Estimated by a model fitted to DFT

Compound  Functional  Remark  Separation work [J/m2]
Cmcm SrSn(001) on P63/mmc TaS2(0001)  surrogate r2SCAN+rVV10  -  1.2
cubic YB12(110) deposited on TaN(10-10) (P-6m2)  surrogate r2SCAN+rVV10  -  2.83
R-3m TlErS2(0001) on Cmcm La3TaO7(110)  surrogate r2SCAN+rVV10  -  0.57
fcc Ac(111) deposited on tetragonal Mn2Au(001)  surrogate r2SCAN+rVV10  -  2.36
I4/mmm Pt2Si(101) on R-3m SrZrN2(10-14)  surrogate r2SCAN+rVV10  this method failed a lab check: work of separation  1.75
hexagonal WC(10-10) deposited on hexagonal ZnO(10-10)  surrogate r2SCAN+rVV10  this method failed a lab check: work of separation  1.55
fcc Ni(111) deposited on orthorhombic ZnSiN2(100)  surrogate r2SCAN+rVV10  this method failed a lab check: work of separation  2.55
D03 Fe3Si(100) deposited on tetragonal Ta2B(001)  surrogate r2SCAN+rVV10  -  5.37